Machine-learning estimates, not calculations

## GaSb (F-43m), interstitial vanadium diffusion, zinc-blende, q = +3
estimated hybrid DFT (HSE06) results
migration barrier: 1.23 eV

## Hf0.5Zr0.5O2 in hafnia's polar orthorhombic form, with Hf and Zr in alternate (001) planes, Al replacing a Zr atom paired with an extra, interstitial Cr atom
ML-estimated HSE06 results
remark: shallow levels aren't counted
CBM-referenced depth of ε(-2/-3): 0.17 eV

## SiC (F-43m), +1 state of the interstitial Nb atom, 3C
ML-estimated r2SCAN results
migration enthalpy: 1.77 eV

## wurtzite GaN, Al_Ga-Ti_Ga complex
surrogate HSE06 results
binding energy (positive if they attract) (Al_Ga(0) + Ti_Ga(0) → Al_Ga–Ti_Ga(0)): 0.01 eV

## monoclinic HfO2 (P21/c), iodine on the oxygen site next to yttrium substituting for hafnium
estimated HSE06 results
remark: shallow levels aren't counted
+4/+2 thermodynamic level below the CBM: 5.01 eV

## wurtzite AlN, molybdenum substituting for aluminum beside hafnium replacing an aluminum atom
ML-HSE06 results
binding energy at E_F = the valence band's top: -1.66 eV

## wurtzite ZnO (P63mc), La_Zn-Se_O pair
ML-predicted HSE06 results
binding energy, neutral complex from neutral partners: -0.07 eV

## zinc-blende Si0.5Ge0.5 (F-43m), complex of a native silicon interstitial and a vanadium atom occupying a germanium lattice site, ordered alloy
ML-HSE results
remark: shallow levels aren't counted
transition level above valence band (0/-1): 0.82 eV

## α-quartz SiO2, Ge on the Si site next to interstitial Cr
ML-HSE06 results
remark: shallow levels aren't counted
thermodynamic charge transition level (+2/+1) from the valence band: 2.21 eV

## hafnon, HfSiO4, Ta_Si substitutional defect as a nearest neighbour of a single Na atom replacing Hf
ML-HSE06 results
complex binding energy, Na_Hf(-3) + Ta_Si(0) → Na_Hf–Ta_Si(-3): 0.37 eV

## Si2N2O (Cmc21), complex of the Sn-on-Si substitution and P on the O sublattice at nearest-neighbour separation
ML-estimated HSE06 results
energy released by the reaction P_O(-1) + Sn_Si(0) → P_O–Sn_Si(-1): 0.57 eV

## Al2O3 (C2/m), Mg migration by the interstitial mechanism, θ-phase, charge 0
ML-predicted HSE06 results
migration barrier: 0.64 eV

## silicon, substitutional Au on the Si sublattice paired with Be substituting for Si
ML-predicted HSE06 results
remark: shallow levels aren't counted
position of the 0/-1 level above the VBM: 0.33 eV

## rhombohedral LaAlO3, extra F atom between lattice sites and the Ta-on-La substitution side by side
ML-estimated HSE06 results
remark: shallow levels aren't counted
ε(+2/+1) − E_V: 0.58 eV

## MgO, vacancy-mediated Cu_Mg (V_Mg partner) in the -3 charge state, rock-salt
ML-predicted r2SCAN results
energy barrier for diffusion (excluding formation): 1.82 eV

## bixbyite Sc2O3, Ta_int with charge +5
ML-r2SCAN results
kinetic barrier to long-range diffusion: 2.34 eV